A fitted model's guesses for real and hypothetical materials:

With ML-r2SCAN, we obtain for the a-SiO₂/a-HfO₂ interface with Zr–Ca oxide interlayer (cation ratio 75:25) (remark: a learned potential made the glass; this method failed a lab check; the HfO2 is largely crystalline) a ΔVT of -0.299 V.

With ML-r2SCAN+D3, we obtain for a-Ge₁₆As₃₉Se₄₅ (at.%) (remark: a learned potential made the glass) a formation energy per atom of -0.04 eV per atom.

With ML-HSE06, we obtain for lanthanum substituting for strontium (La_Sr) in orthorhombic CaSr₃O₄ [Cmmm] (remark: further charges may be stable) an ε(0/1+) − Ev of 4.86 eV.

With ML-r2SCAN+rVV10, we obtain for monolayer SnSe2 on Bi(01-12) a rigid work of separation of 0.41 J/m^2.